Estimated by a model fitted to DFT

1. P6/mmm FeSn(10-10) on Fd-3m Si(100): ML-estimated r2SCAN+rVV10 (remark: this method failed a lab check: work of separation) work of separation per unit area 2.1 J m-2
2. I4/mcm Mo$_{5}$Ge$_{3}$(101)/Im$\bar{3}$m Li(110) junction: ML-estimated r2SCAN+rVV10 work of separation per unit area 2.2 J m-2
3. Pbcn Mo$_{2}$C(010)/Pmc2$_{1}$ ScAlN$_{2}$(010) [wurtzite (10-10)] junction: ML-estimated r2SCAN+rVV10 (remark: this method failed a lab check: work of separation) work of separation per unit area 2.8 J m-2
4. Pm$\bar{3}$m NbIr$_{3}$(110)/F$\bar{4}$3m ZnS(110) junction: ML-estimated r2SCAN+rVV10 (remark: this method failed a lab check: work of separation) work of separation per unit area 2.5 J m-2
5. R$\bar{3}$m NaN$_{3}$(01$\bar{1}$2)/P6$_{3}$/mmc MoSe$_{2}$(0001) junction: ML-estimated r2SCAN+rVV10 work of separation per unit area 0.2 J m-2
6. Pm$\bar{3}$m HoHg(111)/R$\bar{3}$m MoB$_{2}$(10$\bar{1}$4) junction: ML-estimated r2SCAN+rVV10 work of separation per unit area 2.7 J m-2
7. P6$_{3}$/mmc C(0001)/P6$_{3}$mc ZnS(0001)A junction: ML-estimated r2SCAN+rVV10 (remark: this method failed a lab check: work of separation) work of separation per unit area 0.2 J m-2
8. P6/mmm ThNi$_{2}$(10$\bar{1}$0)/Pm$\bar{3}$n Mo$_{3}$Ga(100) junction: ML-estimated r2SCAN+rVV10 work of separation per unit area 5 J m-2
9. P$\bar{3}$m1 PtTe$_{2}$(0001)/P6/mmm NbAu$_{2}$(10$\bar{1}$1) junction: ML-estimated r2SCAN+rVV10 work of separation per unit area 1.4 J m-2
10. Immm Sr2PdO3(001) on Cmcm MgTi2O5(001): ML-estimated r2SCAN+rVV10 work of separation per unit area 1.1 J m-2
11. I4/mmm In(001) on R-3m Th3N4(0001): ML-estimated r2SCAN+rVV10 (remark: this method failed a lab check: work of separation) work of separation per unit area 0.8 J m-2
12. Im$\bar{3}$m Li(100)/Fm$\bar{3}$m NiSi$_{2}$(110) junction: ML-estimated r2SCAN+rVV10 work of separation per unit area 1.9 J m-2